Learned estimates of DFT results for possibly hypothetical materials (not first-principles results):

- Ti3Mn8Al (P3m1): ML-r2SCAN isochoric specific heat at 298 K 0.449 J/(g K)
- Rb4WGa3O12 (Im-3m): ML-r2SCAN isochoric specific heat at 298 K 0.431 J/(g K)